Estimates, from a fitted model

Columns: ML-estimated bulk modulus [GPa]; ML-estimated melting temperature T_m [kelvin]; ML-estimated thermal conductivity λ [W/(cm K)]
CFO3Pr (P-62c) | 104 1411 0.0201
BiLa4Ni4 | 58 1176 0.0484
Ba3F25K3Mg8 | 66 1285 0.0201
ClOP | 9.6 339 0.0323
Ba2F7KZn | 52 1211 0.0137
Cs3O9P5 | 16.0 754 0.0181
C4Fe3N7S2 | 42.3 913 0.050
Re2O6.9S0.1 | 51 797 0.078